Predictions of a model fitted to DFT for real and hypothetical materials (not simulated directly).

Q: What does ML-r²SCAN+rVV10 give for matlockite-type CaHBr?
A: The electron DOS effective mass is 0.75 mₑ.

Task: estimate the ML-r²SCAN+rVV10 result for C10H12CuN6S2 [P2_1/c].
Answer: mdh* 7.7 mₑ

Q: What does ML-r2SCAN give for Bi2ZnO6 [Cc] (at 300 K)?
A: The upper cut-off frequency enclosing 90% of the integrated spectral thermal conductivity κ(ω) is 126 cm^-1.

Task: estimate the ML-r2SCAN result for GaTi4C2Sb [P-6m2].
Answer: reflectivity at the dip 39.5 %